Estimated by a model fitted to DFT

Calculations on a pair made of a calcium-on-aluminum substitution and a boron-on-aluminum substitution in α-Al2O3 with ML-estimated DFT-HSE06 (remark: shallow levels aren't counted) yield a trap depth E_c − E_t (+3/+2) of 8.09 eV.